Approximate values: calculated results with some random noise added.

Based on approximate r2SCAN meta-GGA, the two-dimensional migration barrier ΔEm in the (1 0 0) plane (upper limit) for diffusion of interstitial Mo in Al2O3 (C2/m, θ-phase, +2 charge state, unpaired electrons: 2) is estimated at 1.7 eV.
This section concerns Nb migration by the vacancy mechanism in Rh (Fm-3m, fcc, on Rh's site, paired with a vacancy of Rh), whose vacancy formation energy in approximate r2SCAN meta-GGA is about 1.9 eV.
The approximate r²SCAN (VASP, on a learned potential's structure, coarse mesh) value of the segregation energy per defect for a (11-24) grain boundary in ruthenium doped interstitially with sulfur at position 2 is -1.70 eV.
Within approximate HSE06 hybrid DFT, the E_bind (> 0 is attractive) for v_Hf′′ + v_O^{••} → (v_Hf-v_O)^{×} for a vacancy of Hf next to a vacancy of O in monoclinic HfO2 (P21/c) (remark: the host may rearrange around v_Hf–v_O(0); the host may rearrange around v_Hf(-2)) comes to 2.5 eV.
Q: What is the approximate r2SCAN meta-GGA interfacial segregation energy relative to bulk In0.5Ga0.5P for In0.5Al0.5P on (001) In0.5Ga0.5P with Se substitution for P at the interface (1.55×10¹⁴ per cm²)? A: 0.1 eV.
For the interface of AlAs with Al0.375In0.625P grown on GaAs(001), the approximate HSE06 + SOC valence band offset (AlAs relative to In0.625Al0.375P) is 0.01 eV.
For the n-type Schottky barrier height for stannite Cu2CdSnTe4 (001) contacted by cubic ErSb (100) (remark: this method failed a lab check: a barrier's change between two metals on one substrate; 4f levels left out), the approximate r²SCAN+rVV10 with HSE06 band edges value is -0.09 eV.
Going by approximate HSE06 + SOC, the conduction band offset (CdS0.125Se0.25Te0.625 relative to In0.25Al0.5625Ga0.1875Sb) for the interface of In0.25Al0.5625Ga0.1875Sb with CdS0.125Se0.25Te0.625 grown on MgSe0.5Te0.5(110) (remark: this method failed a lab check: barrier for electrons) should be -0.49 eV.
For the As-on-Si defect in atomic layer 4 (site 1, next to 4 Si atoms) of the Si/amorphous Mo0.33Si0.67 junction, sample 1, we find the approximate HSE06 + SOC segregation energy E_seg from the bulk to be -0.74 eV.
In this work, the conduction band offset (CoAl2O4 relative to CuCrO2) for delafossite CuCrO2 (1-102) with a cubic CoAl2O4 (100) overlayer at the approximate r²SCAN+rVV10 with HSE06 band edges level is 1.9 eV.
What does approximate HSE06 hybrid DFT give for the interfacial segregation energy relative to bulk GaAs of Sb substituting for As or P at the In0.5Ga0.5P/GaAs(001) interface (1.56×10¹⁴ per cm²)? 0.0 eV.
Approximate r2SCAN meta-GGA puts the ΔE relative to the closest pair (lowest found, q = 0, d = 3.61 Å) for Ga on Si's site next to N on C's site in 4H-SiC (P63mc) at about 0.41 eV.
With exchange and correlation described by approximate r2SCAN meta-GGA, the 3D migration energy Em (upper bound) for diffusion of interstitial Fe in GeO2 (P3_121, α-quartz, +2 charge state, unpaired electrons: 4) is 1.39 eV.
With exchange and correlation described by approximate r2SCAN meta-GGA, the 3D migration energy Em (upper bound) for diffusion of interstitial F in SiC (P6_3mc, 4H, -1 charge state) is 3.9 eV.
Turning to the (C_O–Li_i) defect complex in monoclinic HfO2 (P2_1/c), the approximate r2SCAN meta-GGA metastable (2+/1+) level relative to the valence band maximum amounts to about 1.7 eV.
Next is v_Si in sinoite (Si2N2O) (remark: v_Si can rearrange into a lower defect), where approximate HSE06 hybrid DFT puts the metastable (0/1-) level relative to the valence band maximum at about 2.31 eV.
